Machine-learning estimates, not calculations

TlBiS2 (10-14) deposited on K2S (110) | surrogate r²SCAN+rVV10 | ideal work of separation: 0.67 J/m2
Cmcm CaAg(001) on Fm-3m TiC(100) | surrogate r²SCAN+rVV10 | ideal work of separation: 1.66 J/m2
P63/mmc Zn(10-10) on Im-3m Ra(100) | surrogate r²SCAN+rVV10 | ideal work of separation: 1.05 J/m2
Cu3Au (111) deposited on GeO2 (0001) (quartz structure) | surrogate r²SCAN+rVV10 (remark: this method failed a lab check: a work of adhesion's change between two substrates) | ideal work of separation: 0.64 J/m2
TiRe (100) deposited on Ta4N5 (100) | surrogate r²SCAN+rVV10 | ideal work of separation: 4.55 J/m2
Fm-3m Cs2SnCl6(100) on Pnna GeAsSe(001) | surrogate r²SCAN+rVV10 | ideal work of separation: 0.17 J/m2
cubic La (100) deposited on Mo2B (211) | surrogate r²SCAN+rVV10 | ideal work of separation: 3.16 J/m2
Al3Sc (111) deposited on SiO2 (0001) (quartz structure) | surrogate r²SCAN+rVV10 (remark: this method failed a lab check: a work of adhesion's change between two substrates) | ideal work of separation: 0.3 J/m2
Cmcm ZrSi2(001) on Pa-3 FeS2(100) | surrogate r²SCAN+rVV10 (remark: this method failed a lab check: work of separation) | ideal work of separation: 1.54 J/m2
Ba(110) on SiO2(101) (α-cristobalite structure) | surrogate r²SCAN+rVV10 (remark: this method failed a lab check: a work of adhesion's change between two substrates) | ideal work of separation: 0.35 J/m2
Im-3m W(110) on Pnma YFeO3(100) | surrogate r²SCAN+rVV10 (remark: this method failed a lab check: work of separation) | ideal work of separation: 2.56 J/m2
Fm-3m CaO(100) on Cm AlGa3N4(010) [wurtzite (11-20)] | surrogate r²SCAN+rVV10 | ideal work of separation: 0.94 J/m2
YCu5 (11-21) deposited on NbGa3 (101) | surrogate r²SCAN+rVV10 | ideal work of separation: 2.94 J/m2
Rb2Te (110) deposited on Cu2CdSiTe4 (001) | surrogate r²SCAN+rVV10 | ideal work of separation: 0.39 J/m2
Pd7Se2 (001) deposited on Pd4Se (100) | surrogate r²SCAN+rVV10 | ideal work of separation: 2.99 J/m2
FeCo (110) deposited on K2O (111) | surrogate r²SCAN+rVV10 (remark: this method failed a lab check: work of separation) | ideal work of separation: 0.71 J/m2
NbB (010) deposited on NiSi (011) | surrogate r²SCAN+rVV10 | ideal work of separation: 4.29 J/m2
As (0001) deposited on Co2Si (001) | surrogate r²SCAN+rVV10 | ideal work of separation: 1.56 J/m2
R3m GeTe(11-20) on P42/nmc ZrO2(001) | surrogate r²SCAN+rVV10 | ideal work of separation: 0.35 J/m2
BiGaO3 (010) deposited on Rb2S (111) | surrogate r²SCAN+rVV10 | ideal work of separation: 0.84 J/m2
Ta3Al2C (100) deposited on Ca4P2O (001) | surrogate r²SCAN+rVV10 (remark: this method failed a lab check: work of separation) | ideal work of separation: 1.68 J/m2
P4/mmm BaNb4O6(001) on Pn-3m SiC2N4(100) | surrogate r²SCAN+rVV10 (remark: this method failed a lab check: work of separation) | ideal work of separation: 1.33 J/m2
K2PtCl6 (100) deposited on PtS (101) | surrogate r²SCAN+rVV10 | ideal work of separation: 0.48 J/m2
Pd4S (001) deposited on Cu (110) | surrogate r²SCAN+rVV10 | ideal work of separation: 3.6 J/m2